Output of a DFT surrogate for possibly hypothetical materials (not first-principles results)

KCaSbCl₆ in P312 | ML-r²SCAN+rVV10 shifted to the HSE06 gap | efficiency of an ideal solar cell 0.5 μm thick by direct absorption: 0.0 %